Machine-learning estimates for possibly hypothetical materials (not first-principles results)

We ran ML-r2SCAN+rVV10 on Y2Ti2SnTe6 (Cmmm, No. 65) and found that its single-crystal elastic constant C11 is 92 GPa.
When Zn8IrPd3Pt12 (P4/mmm, No. 123) is calculated with ML-r2SCAN meta-GGA, the single-crystal elastic constant C11 is 311 GPa.
When Y2Mg3Ir (P6_3/mmc, No. 194) is calculated with ML-r2SCAN meta-GGA, the single-crystal elastic constant C11 is 100 GPa.
We ran ML-r2SCAN meta-GGA on Si8Sn3GeP16 (I-42m, No. 121) and found that its single-crystal elastic constant C11 is 117 GPa.
We ran ML-r2SCAN meta-GGA on LaPd6Ti (P4/mmm) and found that its single-crystal elastic constant C11 is 216 GPa.
We ran ML-r2SCAN meta-GGA on Cu2InSn6 (P-3m1, No. 164) and found that its single-crystal elastic constant C11 is 77 GPa.
When Ag2YAu3 (Cmmm) is calculated with ML-r2SCAN meta-GGA, the single-crystal elastic constant C11 is 142 GPa.
When Y5AuRu6 (Immm) is calculated with ML-r2SCAN meta-GGA, the single-crystal elastic constant C11 is 207 GPa.
We ran ML-r2SCAN meta-GGA on AgBS2 (P6_3/mmc, No. 194) and found that its single-crystal elastic constant C11 is 86 GPa.
We ran ML-r2SCAN meta-GGA on Ti2CuOs2Pt2Rh (Pmmm, No. 47) and found that its single-crystal elastic constant C11 is 394 GPa.
We ran ML-r2SCAN meta-GGA on CaTiWO6 (P-31c, No. 163) and found that its single-crystal elastic constant C11 is 270 GPa.
We ran ML-r2SCAN+rVV10 on Ba3Mg2Pd2Sb4 (P3_112, No. 151) and found that its single-crystal elastic constant C11 is 84 GPa.
We ran ML-r2SCAN meta-GGA on Mo2ZrW8 (C2/m, No. 12) and found that its single-crystal elastic constant C11 is 468 GPa.
We ran ML-r2SCAN meta-GGA on Ga9Sn2Ge3Pt2Rh12 (I4/mmm) and found that its single-crystal elastic constant C11 is 283 GPa.
When BaNiCuP2 (I-4m2, No. 119) is calculated with ML-r2SCAN meta-GGA, the single-crystal elastic constant C11 is 155 GPa.
When Hf2TiTa (P4/mmm, No. 123) is calculated with ML-r2SCAN meta-GGA, the single-crystal elastic constant C11 is 170 GPa.